PdIr3S8 (R-3m) by ML-r²SCAN+rVV10 -> longitudinal sound speed 3.8 km/s
CuPtGa (P-62m) by ML-DFT-r2SCAN -> longitudinal sound speed 4.2 km/s
SrMo2O4(PO4)2 (P21/c) by ML-DFT-r2SCAN -> longitudinal sound speed 5.3 km/s
LaSH (P-6m2) by ML-DFT-r2SCAN -> longitudinal sound speed 5.4 km/s
CaGe(AsO4)2 (C2/m) by ML-DFT-r2SCAN -> longitudinal sound speed 5.9 km/s
Tb18Sc12Zn3Ni10Ge2 (Pmm2) by ML-DFT-r2SCAN -> longitudinal sound speed 3.8 km/s
NiTiO4 (P21/c) by ML-r²SCAN+U -> longitudinal sound speed 8.6 km/s
HoVGa4 (Pbam) by ML-DFT-r2SCAN -> longitudinal sound speed 4.9 km/s